Estimated by a model fitted to DFT

Q: What does ML-estimated HSE06 hybrid DFT give for a complex of a molybdenum substitutional on gallium and a nitrogen substitutional on oxygen in beta-Ga$_{2}$O$_{3}$ (C2/m)?
A: The binding energy (> 0 is attractive) for E$_{F}$ at midgap is 1.12 eV.

Task: estimate the surrogate HSE06 hybrid DFT result for a complex of a gallium substitutional on silicon and a phosphorus substitutional on oxygen in low quartz (SiO$_{2}$).
Answer: binding energy (> 0 is attractive) for $\mathrm{Ga_{Si}}$ (q = +1) + $\mathrm{P_{O}}$ (q = +3) -> ($\mathrm{Ga_{Si}}$-$\mathrm{P_{O}}$) (q = +4) 5.92 eV

Q: What does estimated HSE06 hybrid DFT give for a complex of antisite silicon on the carbon sublattice and an iron interstitial in 4H-SiC (P6$_{3}$mc)?
A: The binding energy (> 0 is attractive) for $\mathrm{Si_{C}}$ (q = 0) + $\mathrm{Fe_{i}}$ (q = +2) -> ($\mathrm{Si_{C}}$-$\mathrm{Fe_{i}}$) (q = +2) is 1.18 eV.

Q: What does surrogate HSE06 hybrid DFT give for a complex of arsenic at a substitutional site and a chromium interstitial in Si?
A: The binding energy (> 0 is attractive) for $\mathrm{As_{Si}}$ (q = +1) + $\mathrm{Cr_{i}}$ (q = 0) + e⁻ -> ($\mathrm{As_{Si}}$-$\mathrm{Cr_{i}}$) (q = 0) is 0.16 eV.

Q: What does ML-estimated HSE06 hybrid DFT give for Re on Zr's site next to Ti on Hf's site in HfZrO4 (Pc) (an ordered alloy)?
A: The binding energy (> 0 is attractive) for Fermi level at the host's own trapped hole's level is 0.02 eV.